| crystal | space group | method | atomisation energy per atom including spin-orbit effects [eV/atom] |
|---|---|---|---|
| rhombohedral W12Ir2Ga3Sc6Zr | R-3m | ML-r2SCAN | 6.13 |
| Er2LuC2 | P-6m2 | ML-r2SCAN | 6.03 |
| CaHfRh4Si2 | Amm2 | ML-r2SCAN | 5.71 |
| tetragonal ordered Ga0.5Al0.5Bi | I-42d | ML-r²SCAN+rVV10 | 2.63 |
| hexagonal As3Pt2SiIn3 | P-62m | ML-r2SCAN | 3.66 |
| orthorhombic Bi2Hg3P4 | F222 | ML-r²SCAN+rVV10 | 2.22 |
| monoclinic LuBrF6 | P2_1 | ML-r²SCAN+rVV10 | 4.05 |
| rhombohedral Cs3As4P3 | R3 | ML-r2SCAN | 2.84 |
| tetragonal SnBiSe2F | P4/nmm | ML-r²SCAN+rVV10 | 3.21 |
| NbAlIr2 | P4/mmm | ML-r2SCAN | 6.53 |
| orthorhombic IrNbTa6 | Cmmm | ML-r2SCAN | 7.48 |
| Nb2Ni9Au | P4/mmm | ML-r2SCAN | 4.92 |
| tetragonal ReW | P4/nmm | ML-r2SCAN | 7.32 |
| InRbSb | P-3m1 | ML-r²SCAN+rVV10 | 2.44 |
| K3ReH8 | I-42m | ML-r2SCAN | 2.75 |
| hexagonal Al9NiLa | P6_3/mmc | ML-r2SCAN | 3.99 |
| orthorhombic Ca4Ta2SiHg7Pt | Cmmm | ML-r2SCAN | 2.81 |
| tetragonal Pt4Co4NbTi | I4mm | ML-r2SCAN | 5.49 |
| monoclinic Zn5Ag4Ge9Au46 | Pm | ML-r2SCAN | 3.40 |
| monoclinic BaMg7TiH8Rh | P2/m | ML-r2SCAN | 2.75 |
| cubic CoFeTaSb | F-43m | ML-r2SCAN | 4.83 |
| tetragonal SnGa3Cu4Sr2 | P-4m2 | ML-r2SCAN | 3.34 |
| monoclinic Bi4Ba3Se9 | P2_1/c | ML-r²SCAN+rVV10 | 3.54 |
| Al4Ge4Ir | I4/mmm | ML-r2SCAN | 4.07 |